Task: estimate the ML-r2SCAN meta-GGA result for ZrOS (P2_13) (at T = 300 K).
Answer: frequency below which heat is carried (50%) 79 cm-1

Task: estimate the ML-r2SCAN meta-GGA result for Al2BaSe4 (Cccm) (at T = 300 K).
Answer: frequency below which heat is carried (50%) 44 cm-1

Q: What does ML-r2SCAN meta-GGA give for Nb2Sr4O9 (P-3c1) (at T = 300 K)?
A: The frequency below which heat is carried (50%) is 47 cm-1.

Q: What does ML-r2SCAN meta-GGA give for Ta2Sr4O9 (P-3c1) (at T = 300 K)?
A: The frequency below which heat is carried (50%) is 44 cm-1.

Task: estimate the ML-r2SCAN meta-GGA result for In3AsP2 (Cc) (at T = 300 K).
Answer: frequency below which heat is carried (50%) 36 cm-1

Q: What does ML-r2SCAN meta-GGA give for Zn7PbCa8O16 (Cm) (at T = 300 K)?
A: The frequency below which heat is carried (50%) is 56 cm-1.

Q: What does ML-r2SCAN meta-GGA give for LaCr3O6 (R-3) (at T = 300 K)?
A: The frequency below which heat is carried (50%) is 67 cm-1.

Q: What does ML-r2SCAN+rVV10 give for ScCe2K3Se6 (C2/m) (at T = 300 K)?
A: The frequency below which heat is carried (50%) is 49 cm-1.

Q: What does ML-r2SCAN meta-GGA give for Ti2MgSr2CaO8 (P-3m1) (at T = 300 K)?
A: The frequency below which heat is carried (50%) is 107 cm-1.

Q: What does ML-r2SCAN meta-GGA give for BiBaF7 (Pa-3) (at T = 300 K)?
A: The frequency below which heat is carried (50%) is 33 cm-1.

Q: What does ML-r2SCAN+U+rVV10 give for CrIn2AsF8 (P-1) (at T = 300 K)?
A: The frequency below which heat is carried (50%) is 49 cm-1.

Task: estimate the ML-r2SCAN+U result for CuSr2F6 (P2_1/c) (at T = 300 K).
Answer: frequency below which heat is carried (50%) 43 cm-1